According to ML-DFT-r2SCAN, Ca2Rh3Si (R-3m) has a G-modulus of 54 GPa.

At the ML-r2SCAN with HSE06 band edges level, a zinc vacancy defect in ordered Mg0.5Zn0.5SiP2 (I-4) (in the growth regime where the defect forms most readily) (remark: further charges may be stable) shows an E_form (E_F at midgap) of 2.11 eV.

According to ML-DFT-r2SCAN, a-HfO2 with a Ni3Os metal gate (remark: a learned potential made the glass) has an unrelaxed work of separation of 1.99 J/m2.

At the ML-DFT-r2SCAN level, the (01-14) surface of Y8Sc18GaN27 (P3m1) shows an ionization potential (IP) of 3.54 eV.

According to ML-DFT-r2SCAN, amorphous Zr59Al33F8 at 2.672 g/cm³ (remark: a learned potential made the glass) has an ε_s of 17.2.

According to ML-DFT-r2SCAN, Ca3Al2ZrO8 (P-1) has a m_h* of 4.1 mₑ.

According to ML-r2SCAN+U, AgCo(CO3)2 (R-3) (remark: without LO-TO splitting) has a top zone-centre optical mode of 1458 cm-1.

According to ML-DFT-r2SCAN, BaRaAlNiN3 (I-42m) has a K_0 of 84 GPa.

At the ML-DFT-r2SCAN level, amorphous Hf76Zr20Al4 oxide (remark: a learned potential made the glass) shows an ε_s of 19.9.

At the ML-r2SCAN+rVV10 level, amorphous P48Si33Zr19 oxide (remark: a learned potential made the glass) shows a tensile modulus of 62 GPa.

At the ML-r2SCAN+rVV10 level, hexagonal SrAgP(10-10)/high-temperature hexagonal BaAl2O4(10-10), coincidence cell 2 (remark: this method failed a lab check) shows a W_sep of 1.18 J/m2.

According to ML-DFT-r2SCAN, a neutral nitrogen vacancy defect in Hf4Ti4BeGeN4 (Cmcm) (N-rich conditions) has a formation enthalpy of 4.29 eV.